Calculated results with some random noise added

When antisite Si on the C sublattice complexed with a vanadium-for-Si substitution in 4H-SiC is calculated with approximate DFT-HSE06, the trap level Et − Ev (+/2+) is 0.59 eV.